Estimates, from a fitted model

Table. ML-estimated indentation hardness [GPa].
SrBr$_{2}$O$_{6}$ 1.9
CrNiAlFe 5.1
Cr$_{2}$Ho 4.3
Pd$_{76}$Ni$_{24}$ 1.4
V2CdSe (P63/mmc) 2.9
MoSeN$_{2}$ 4.5
CrVTiTaHfC$_{5}$ 28
Tl4GeTe3 1.2
Fe$_{23}$C$_{6}$ 10
Ti$_{0.78}$Hf$_{0.11}$Zr$_{0.11}$NiSn$_{0.99}$Si$_{0.01}$ 6.3
Mo$_{0.9}$Ta$_{0.1}$ (Im$\bar{3}$m, cubic) 3.7
NB$_{2}$C$_{2}$ 44
Zr$_{2}$N$_{3}$ 20
Ni2Sc2.13Ge0.87 7.9
Pt$_{2.699}$Ir$_{0.012}$Co$_{0.3}$Ni$_{0.962}$Cu$_{0.027}$ 2.3
Co$_{6}$ScSi$_{6}$ 14
Co2PrC2 10
Cu$_{0.03}$As$_{1.8236}$P$_{0.1164}$Se$_{2.94}$ 0.66
Au10Si7 3.8
CaLiGe 3.5
ordered ZrSn$_{0.5}$Ge$_{0.5}$ 5.0
Ti$_{0.87}$Nb$_{0.13}$C 31
GaZnMn 3.5